Formula & Theory & Remark & Hole barrier from the first layer into the second [eV] \\
\hline
Ba$_{0.5}$Pb$_{0.5}$TiO$_3$/CaTiO$_3$ (substrate: SrTiO$_3$(001)) & an ML model of a dielectric-dependent hybrid + SOC & this method failed a lab check & 1.05 \\
β-Al$_{0.25}$Ga$_{1.75}$O$_3$/β-Ga$_2$O$_3$ (substrate: β-Al$_{1.5}$Ga$_{0.5}$O$_3$(001)) & an ML model of a dielectric-dependent hybrid + SOC & this method failed a lab check & -0.01 \\
SrSnO3/Sr0.5Ca0.5Zr0.75Ti0.25O3 on SrTiO3(001) & an ML model of a dielectric-dependent hybrid + SOC & this method failed a lab check & -0.40 \\
LaSc$_{0.75}$In$_{0.25}$O$_3$/KTa$_{0.25}$Nb$_{0.75}$O$_3$ (substrate: SrZrO$_3$(001)) & an ML model of a dielectric-dependent hybrid + SOC & this method failed a lab check & -0.31 \\
SrHfO3/CaHfO3 on NdScO3(001) & an ML model of a dielectric-dependent hybrid + SOC & this method failed a lab check & -0.09 \\
Sr$_{0.5}$Pb$_{0.5}$SnO$_3$/Ba$_{0.5}$Ca$_{0.5}$Sn$_{0.75}$Ti$_{0.25}$O$_3$ (substrate: AgNbO$_3$(001)) & an ML model of a dielectric-dependent hybrid + SOC & this method failed a lab check & 1.08 \\
Ba$_{0.5}$Sr$_{0.5}$Hf$_{0.5}$Sn$_{0.5}$O$_3$/Ba$_{0.5}$Sr$_{0.5}$Zr$_{0.75}$Sn$_{0.25}$O$_3$ (substrate: LaInO$_3$(001)) & an ML model of a dielectric-dependent hybrid + SOC & this method failed a lab check & -0.07 \\
LaScO$_3$/Ba$_{0.5}$Sr$_{0.5}$TiO$_3$ (substrate: SrTiO$_3$(001)) & an ML model of a dielectric-dependent hybrid + SOC & this method failed a lab check & -0.22 \\
Ca$_{0.5}$Pb$_{0.5}$SnO$_3$/Sr$_{0.5}$Pb$_{0.5}$SnO$_3$ (substrate: La$_{0.5}$Bi$_{0.5}$LuO$_3$(001)) & an ML model of a dielectric-dependent hybrid + SOC & this method failed a lab check & 0.18 \\
SrZr$_{0.25}$Sn$_{0.75}$O$_3$/AgNbO$_3$ (substrate: GdScO$_3$(001)) & an ML model of a dielectric-dependent hybrid + SOC & this method failed a lab check & -1.42 \\
PbHfO$_3$/YAlO$_3$ (substrate: SrTiO$_3$(001)) & an ML model of a dielectric-dependent hybrid + SOC & this method failed a lab check & 1.05 \\
BaSn$_{0.25}$Ti$_{0.75}$O$_3$/LaAl$_{0.75}$Y$_{0.25}$O$_3$ (substrate: SrTiO$_3$(001)) & an ML model of a dielectric-dependent hybrid + SOC & this method failed a lab check & 0.00 \\
NaTa$_{0.25}$Sb$_{0.75}$O$_3$/AgTaO$_3$ (substrate: LSAT(001)) & an ML model of a dielectric-dependent hybrid + SOC & this method failed a lab check & -1.52 \\
β-Al1.5In0.25Ga0.25O3/β-Al1.25In0.5Ga0.25O3 on β-In0.25Ga1.75O3(010) & an ML model of a dielectric-dependent hybrid + SOC & this method failed a lab check & -0.03 \\
SrSnO$_3$/PbHfO$_3$ (substrate: KNbO$_3$(001)) & an ML model of a dielectric-dependent hybrid + SOC & this method failed a lab check & -1.41 \\
β-AlGaO$_3$/β-Ga$_2$O$_3$ (substrate: β-Ga$_2$O$_3$(001)) & an ML model of a dielectric-dependent hybrid + SOC & this method failed a lab check & -0.10 \\
SrSn$_{0.25}$Ti$_{0.75}$O$_3$/K$_{0.5}$Na$_{0.5}$Ta$_{0.5}$Sb$_{0.5}$O$_3$ (substrate: Ba$_{0.5}$Sr$_{0.5}$TiO$_3$(001)) & an ML model of a dielectric-dependent hybrid + SOC & this method failed a lab check & 0.57 \\
SrHfO3/Ba0.5Sr0.5ZrO3 on PbZr0.25Ge0.75O3(001) & an ML model of a dielectric-dependent hybrid + SOC & this method failed a lab check & 0.00 \\
β-Al$_{0.25}$In$_{0.5}$Ga$_{1.25}$O$_3$/β-Al$_{0.25}$Ga$_{1.75}$O$_3$ (substrate: β-Al$_{0.25}$In$_{0.5}$Ga$_{1.25}$O$_3$(010)) & an ML model of a dielectric-dependent hybrid + SOC & this method failed a lab check & 0.03 \\
NaTa$_{0.25}$Nb$_{0.75}$O$_3$/KTa$_{0.5}$Nb$_{0.5}$O$_3$ (substrate: PrScO$_3$(001)) & an ML model of a dielectric-dependent hybrid + SOC & this method failed a lab check & 0.09 \\
BiGaO$_3$/Ba$_{0.5}$Pb$_{0.5}$SnO$_3$ (substrate: KTaO$_3$(001)) & an ML model of a dielectric-dependent hybrid + SOC & this method failed a lab check & 0.74 \\
β-Al$_{0.75}$In$_{0.25}$GaO$_3$/β-AlGaO$_3$ (substrate: β-Al$_{0.25}$In$_{0.25}$Ga$_{1.5}$O$_3$(010)) & an ML model of a dielectric-dependent hybrid + SOC & this method failed a lab check & 0.01 \\
β-Ga2O3/β-Al0.25Ga1.75O3 on β-Al1.25Ga0.75O3(−201) & an ML model of a dielectric-dependent hybrid + SOC & this method failed a lab check & 0.03 \\
KNb0.75Sb0.25O3/Ba0.5Pb0.5SnO3 on NdScO3(001) & an ML model of a dielectric-dependent hybrid + SOC & this method failed a lab check & -0.22 \\